Cu$_2$Gd$_2$O$_5$ (Pbam) | ML-r2SCAN+U | modulus of elasticity in shear 57 GPa
HfGe$_2$N$_2$ (Cm) | ML-r2SCAN+rVV10 | modulus of elasticity in shear 56 GPa